Surrogate-model predictions

Fm-3m Pb(110) on Pm-3m FeNi3(111) was studied in ML-r2SCAN+rVV10, where its work of separation equals 2.14 J/m². the Co2MnSn(100)/KZnF3(100) interface was studied in ML-r2SCAN+rVV10 (remark: this method failed a lab check: work of separation), where its work of separation equals 1.64 J/m². Within ML-r2SCAN+rVV10, the Pd3Sn(111)/monoclinic MoO2(100) interface is found to have a work of separation of 1.41 J/m². Within ML-r2SCAN+rVV10, Imma BaAg2(112) on F-43m ScPtSb(110) (remark: this method failed a lab check: work of separation) is found to have a work of separation of 1.51 J/m².